Surrogate-model predictions

## 3C-SiC, Cl_C-Be_i complex
ML-predicted HSE06 results
binding energy of the pair in charge state +1: 0.93 eV

## wurtzite GaN (P63mc), nearest-neighbor pair of Re replacing a Ga atom and Ge substituting for Ga
ML-estimated HSE06 results
pair binding energy for a Fermi level at the valence band's top: -1.48 eV

## Hf0.5Zr0.5O2 in hafnia's polar orthorhombic form, with Hf and Zr in alternate (001) planes, nearest-neighbor pair of a Cu_i interstitial and yttrium substituting for zirconium
ML-estimated HSE06 results
remark: shallow levels aren't counted
ε(0/-2) − E_V: 4.89 eV

## zinc-blende GaAs, substitutional Se on the As site immediately neighbouring a single Ge atom replacing Ga
ML-estimated HSE06 results
remark: shallow levels aren't counted
distance of the +2/0 level below the conduction band: 0.31 eV

## bulk hexagonal BN, Nb_B-Y_B pair
estimated HSE06 results
binding energy (attraction positive) for Nb_B(0) + Y_B(0) → Nb_B–Y_B(0): 0.87 eV

## CaF2 (Fm-3m), As_Ca-In_Ca complex
estimated HSE06 results
remark: shallow levels aren't counted
transition level above valence band (-3/-4): 8.56 eV

## ferroelectric orthorhombic HfO2, first-neighbour pair formed by Si on the Hf sublattice and a single S atom replacing O
surrogate HSE06 results
remark: shallow levels aren't counted
+2/0 ionization level above the VBM: 2.21 eV

## alpha-quartz GeO2 (P3121), Hf_Ge-Mg_Ge pair
estimated HSE06 results
Fermi-level-dependent binding energy at the conduction band's bottom: 0.18 eV

## litharge-type SnO, interstitial C in the first coordination shell of the Zn_Sn substitutional defect
ML-HSE06 results
charge-conserving binding energy for Zn_Sn(-1) + C_i(+2) → Zn_Sn–C_i(+1): 1.48 eV

## zircon-type HfSiO4, Ni at a Si site paired with Ti in place of one Hf atom
estimated HSE06 results
remark: shallow levels aren't counted
transition level above valence band (-1/-2): 2.91 eV

## monoclinic Ga2O3, copper on the gallium site paired with iron in place of one gallium atom
ML-predicted HSE06 results
remark: shallow levels aren't counted
charge transition level (-1/-2) below the conduction band minimum: 1.21 eV

## hexagonal La2O3, mobile interstitial Sn in the +2 charge state
ML-HSE06 results
migration barrier: 1.17 eV

## wurtzite AlN, Mg_Al-Sc_Al pair
ML-predicted HSE06 results
reaction energy gain for Mg_Al(-1) + Sc_Al(0) → Mg_Al–Sc_Al(-1): 0 eV

## monoclinic ZrO2, missing O atom beside a Sn_Zr substitution
ML-estimated HSE06 results
pair binding energy at total charge 0: 1.98 eV

## bixbyite In2O3 (Ia-3), Be on In's site next to interstitial F
estimated HSE06 results
remark: shallow levels aren't counted
transition level below conduction band (-1/-2): 0.65 eV

## diamond cubic Si (Fd-3m), first-neighbour pair formed by Zn at a site normally held by Si and Mg substituting for Si
ML-HSE06 results
charge-conserving binding energy for Mg_Si(0) + Zn_Si(-1) → Mg_Si–Zn_Si(-1): 1.78 eV

## ZnS, Ag interstitial in the +2 charge state, zinc-blende
surrogate HSE06 results
activation energy for migration: 0.43 eV

## zinc-blende BAs, Pd interstitial in the 0 charge state
ML-estimated HSE06 results
diffusion barrier: 0.99 eV

## MgO (Fm-3m), Zr-on-Mg substitution immediately neighbouring substitutional I on the O site
ML-predicted HSE06 results
remark: shallow levels aren't counted
energy of the +1/-1 transition below the conduction band bottom: 0.5 eV

## cuprite Cu2O, vanadium diffusing interstitially, q=+1
ML-predicted HSE results
migration barrier: 0.75 eV

## bulk 2H-WS2, Cl_S-Mg_W pair
surrogate HSE06 results
binding energy of the -1 complex: 1.82 eV

## diamond-cubic germanium, substitutional vanadium impurity next to a substitutional B impurity
surrogate HSE06 hybrid DFT results
remark: shallow levels aren't counted
transition level ε(0/2−) measured from the VBM: 0.68 eV

## cubic diamond (C), complex of N replacing a C atom and an O_C substitution
ML-HSE06 results
remark: shallow levels aren't counted
CBM-referenced depth of ε(0/-1): 1.88 eV

## zinc-blende GaP, complex of As substituting for Ga and a Te atom occupying a P site
ML-predicted HSE06 results
remark: shallow levels aren't counted
CBM-referenced depth of ε(+2/+1): 1.89 eV

## zinc-blende SiGe (F-43m), Sn substituting for Si next to In on the Si sublattice, an ordered alloy
surrogate HSE06 results
binding energy when E_F lies at the conduction band's bottom: -0.08 eV

## low quartz (SiO2), one F atom in place of a host O atom paired with Fe occupying one Si site at nearest-neighbour distance
ML-estimated HSE06 results
binding energy (positive if they attract) (Fermi level at the conduction band's bottom): -0.28 eV

## YOF (R-3m), diffusing Br interstitials with charge +1, rhombohedral
surrogate r2SCAN results
energy barrier for diffusion (excluding formation): 1.23 eV

## tin(IV) oxide (SnO2) (P4_2/mnm, #136), vanadium hopping between interstitial positions, rutile, q=+2
ML-estimated DFT (r2SCAN) results
migration barrier: 0.94 eV

## orthorhombic YF3, Co on interstitial sites in charge state +1
ML-estimated r2SCAN results
diffusion barrier: 1.27 eV

## Al2O3 (C2/m), Ru atom at an interstitial site, q = +3, θ-phase
ML-r2SCAN results
energy barrier for diffusion (excluding formation): 1.39 eV

## zinc-blende ZnSe, Ni interstitial and interstitial H side by side
ML-predicted HSE06 results
charge-neutral pair binding energy: 0.76 eV

## zinc-blende InP (F-43m), La on the In sublattice next to a vacant In site
surrogate HSE06 results
binding energy (positive if they attract) (La_In(0) + v_In(-1) → La_In–v_In(-1)): 0.47 eV